# Learned estimates of DFT results for real and hypothetical materials (not calculations)

1. CsHg2 (space group Imma, #74): ML-r2SCAN plasma frequency 3.06 eV
2. HgNa2O4Si (space group I-42m, #121): ML-HSE06 electronic permittivity 3.13
3. NaScSi (space group P4/nmm, #129): ML-r2SCAN bulk modulus 37.6 GPa
4. palladium(100)/ML antimonene: ML-r2SCAN+rVV10 unrelaxed work of separation 2.37 J/m²